Cs2Sr4Mg4GaSb8 [P1] by ML-DFT-HSE06 -> estimated energy band gap 0.19 eV
AlAs0.4375P0.0625Sb0.5/In0.75Ga0.25As0.375P0.625 heterojunction on a (110) AlP0.5Sb0.5 substrate by ML-HSE06 + spin-orbit coupling (remark: this method failed a lab check) -> valence-band offset (AlAs0.4375P0.0625Sb0.5 minus In0.75Ga0.25As0.375P0.625) 0.23 eV
Ba8Ru3N8 [C2/m] by ML-DFT-HSE06 -> estimated energy band gap 0.00 eV
CsRbAs8I2O12 [Pn-3m] by ML-r2SCAN+rVV10 -> estimated energy band gap 2.88 eV
film of Ti2In5 on AlGaN2(000-1) by ML-r2SCAN with HSE06 band edges (remark: this method failed a lab check) -> n-SBH 1.77 eV
Y7CuS5 [P2_13] by ML-r2SCAN+rVV10 -> formation energy per atom -1.78 eV per atom
amorphous silicon aluminum oxynitride (Al/(Si+Al) = 0.09, N/(N+O) = 0.19) by an ML model of a learned potential -> specific mass 2.44 g cm⁻³
Fe8Co(110) [I4/mmm] by ML-r2SCAN+rVV10 -> workfunction 4.93 eV
TiAu2Zn3 [I4/mmm] by ML-DFT-r2SCAN -> estimated energy band gap 0.00 eV
Sc2Ni3Ge4 [Cmce], neutral Ni vacancy, Ni-rich by ML-DFT-r2SCAN -> formation energy 1.14 eV
Sr3PbTiO7 [I4mm] by ML-DFT-r2SCAN -> estimated energy band gap 1.41 eV
amorphous silicon yttrium aluminum oxynitride (Y/(Si+Y+Al) = 0.35, Al/(Si+Y+Al) = 0.28, N/(N+O) = 0.2) by ML-DFT-r2SCAN (remark: a learned potential made the glass) -> estimated energy gap including band tails 3.64 eV
Si2BP(010) [Cc] by ML-r2SCAN+rVV10 -> IP 5.16 eV
In0.0625Al0.9375Sb/In0.0625Ga0.9375As0.3125Sb0.6875 on GaSb(001) by ML-HSE06 + spin-orbit coupling (remark: this method failed a lab check) -> valence-band offset (In0.0625Al0.9375Sb minus In0.0625Ga0.9375As0.3125Sb0.6875) -0.32 eV
Pb(111) on BaO-ended BaSnO3(001) (cubic perovskite structure) by ML-r2SCAN+rVV10 with HSE06 band edges -> n-SBH -0.13 eV
ScLi2TiN4 [Cmmm], (201) surface by ML-DFT-PBEsol -> workfunction 3.81 eV
PaBr5 [C2/c] by ML-GW (G0W0@r2SCAN) -> estimated energy band gap 4.26 eV
Ra2VPoO6 [I4/mmm] by ML-DFT-r2SCAN -> hole effective mass 2.41 m0
YCrGe3(10-12) [P6_3/mmc] by ML-DFT-r2SCAN -> surface energy γ 0.93 J/m^2
ThP2S6 [P42/m] by ML-DFT-r2SCAN -> formation energy per atom -0.97 eV per atom
ZnGeSiTe [R3m], temperature: 300 by ML-r2SCAN+rVV10 -> mean κ_lat at room temperature with no phonon–isotope scattering (r2SCAN phonon BTE) 25.8 W m⁻¹ K⁻¹
P-31m SrSb2O6(10-11) on Pm-3m K3OI(100) by ML-r2SCAN+rVV10 with HSE06 band edges -> valence-band offset (SrSb2O6 minus K3OI) -2.74 eV
MnRu6Ga5 [Cmmm] by ML-DFT-r2SCAN -> modulus of rigidity (G) 108 GPa
C13H12PbO8 [P2_1/c] by ML-DFT-HSE06 -> estimated energy band gap 4.03 eV
Ga4Sn3Se4S4 [F-43m] by ML-DFT-r2SCAN -> bulk modulus K 35.9 GPa
MoPd2Zn(110) [P4/mmm] by ML-DFT-r2SCAN -> workfunction 4.60 eV
GaAlN2 [P3m1], Mg on Ga's site by ML-DFT-HSE06 (remark: further charges may be stable) -> (0/-) CTL above the VBM 0.47 eV
SiTa4Se8 [F-43m] by ML-r2SCAN+U (remark: without LO-TO splitting) -> maximum zone-center phonon frequency (no LO-TO splitting) 357 cm⁻¹
Pr2MgPdO6 [R-3m] by ML-DFT-HSE06 -> electronic dielectric constant 5.07
MgAl2Se4 [I422] by ML-r2SCAN and r2SCAN+rVV10 -> electronic dielectric constant 5.31
MgZnNb2N4 [R3m] by ML-DFT-HSE06 -> estimated energy band gap 0.08 eV
amorphous Hf54Al46 oxynitride with 12% N by ML-r2SCAN+rVV10 (remark: a learned potential made the glass) -> energy of formation -3.25 eV per atom